# Neural-network predictions for known or invented materials (not first-principles results)

Ga2SiTe [I-42d], at a temperature of 300 K / ML-r²SCAN / lattice thermal diffusivity αL: 8.2 mm²/s
KYP2S6 [P-1], at a temperature of 300 K / ML-r2SCAN+rVV10 / lattice thermal diffusivity αL: 0.55 mm²/s
Na3SrMnGe6N11 [R-3], at a temperature of 300 K / ML-r²SCAN / lattice thermal diffusivity αL: 2.07 mm²/s
MgMo2O4 [P-4], at a temperature of 300 K / ML-r2SCAN+U / lattice thermal diffusivity αL: 5.4 mm²/s
In5P3O3 [Pmm2], at a temperature of 300 K / ML-r2SCAN+rVV10 / lattice thermal diffusivity αL: 3.03 mm²/s
Mg3AlN3 [P4/mmm], at a temperature of 300 K / ML-r²SCAN / lattice thermal diffusivity αL: 5.4 mm²/s
K2TiO2(O2) [P-3], at 300 K / ML-r²SCAN / lattice thermal diffusivity αL: 0.74 mm²/s
Ag8MnHf4O4(PO4)7 [P1], at a temperature of 300 K / ML-r²SCAN / lattice thermal diffusivity αL: 0.339 mm²/s